Estimated by a model fitted to DFT

estimated HSE predicts that As on Si's site next to B on Si's site in α-quartz SiO2 [P3221] has an E_b (positive means attraction) for As(Si)^• + B(Si)′ ⇌ (As(Si)-B(Si))^× of 1.44 eV. estimated HSE predicts that the K(Si)-Co(i) complex in Si has an E_b (positive means attraction) for K(Si)′ + Co(i)^• ⇌ (K(Si)-Co(i))^× of 1.26 eV. ML-predicted HSE gives the Si(C)-Cl(i) complex in 4H-SiC an E_b (positive means attraction) for neutral pair from neutral constituents of 0.62 eV. surrogate HSE predicts that the Hf(Ga)-Hf(Ga) complex in beta-Ga2O3 [C2/m] has an E_b (positive means attraction) for neutral pair from neutral constituents of -0.32 eV. ML-HSE gives the Si(Ge)-Y(Ge) complex in Ge an E_b (positive means attraction) for Si(Ge)^× + Y(Ge)′ ⇌ (Si(Ge)-Y(Ge))′ of 0.04 eV. estimated HSE gives the Ag(Si)-La(Si) complex in tetragonal ZrSiO4 [I41/amd] an E_b (positive means attraction) for Ag(Si)^× + La(Si)^× ⇌ (Ag(Si)-La(Si))^× of 0.78 eV. ML-estimated HSE predicts that the In(Ga)-La(Ga) complex in GaAs has an E_b (positive means attraction) for In(Ga)^× + La(Ga)^× ⇌ (In(Ga)-La(Ga))^× of -0.03 eV. ML-predicted HSE predicts that the Mg(Al)-Ti(Al) complex in theta-Al2O3 has an E_b (positive means attraction) for neutral pair from neutral constituents of 3.76 eV. ML-predicted HSE predicts that the O(Ge)-Vac(Si) complex in zinc-blende SiGe (ordered alloy phase) has an E_b (positive means attraction) for O(Ge)^× + Vac(Si)′′ ⇌ (O(Ge)-Vac(Si))′′ of 2.51 eV. surrogate HSE gives Cl on O's site next to interstitial Cu in anatase TiO2 [I41/amd] an E_b (positive means attraction) for neutral pair from neutral constituents of 0.05 eV. ML-predicted HSE predicts that In on Zn's site next to Ni on Zn's site in wurtzite ZnO [P63mc] has an E_b (positive means attraction) for In(Zn)^• + Ni(Zn)^× ⇌ (In(Zn)-Ni(Zn))^• of -0.03 eV. ML-estimated HSE predicts that the Si(N)-Fe(i) complex in beta-Si3N4 has an E_b (positive means attraction) for Fermi energy at the valence band edge of -0.06 eV.